Q: What does ML-r2SCAN meta-GGA give for the (110) surface of Cs3La2YO6 in C2/m?
A: The surface energy is 0.47 J/m².